Estimates, from a fitted model

ML-estimated bulk modulus B [GPa]
NaTe2: 18.7
KBSi3O8: 66
Ga3TeI (R3m): 29.6
AgSc(GeO3)2: 107
WNbS: 176
TiOS: 90
Sr2NiO2Co2Se2: 68
Zr2Zn intermetallic: 97
Al0.52Fe0.48HO2: 145
indium hafnium fluoride In0.91Hf0.09F3.3: 28.0
BaFe2O3: 84
MoO6ScY: 132
CsCuCl2.7Br0.3: 16.7
barium molybdenum chloride BaMoCl6: 24.6
Ca0.96Cu0.03Pb0.009Ni0.001CO3: 76
lanthanum bismuth telluride LaBiTe: 60
Sc9Ni11 intermetallic: 116
manganese diphosphide: 137
Ta0.66Mo0.34 intermetallic: 219
SbN2 (Pnnm): 62
Mo0.8W0.2 intermetallic: 276
SrGeS3: 38.0
Nb0.14V0.86B2: 258
BaF3Ag (P-1): 56
Pr4KNbSe2O13: 72
Mn0.99Ba0.01O2.16H0.32: 106
GeC3: 258
titanium orthosilicate: 173
germanium carbide: 198
Al0.29Ga0.71PO4: 39.1
CaTa3Ti2As2O7: 147
rubidium copper cobalt fluoride RbCu0.8Co0.2F3: 48.8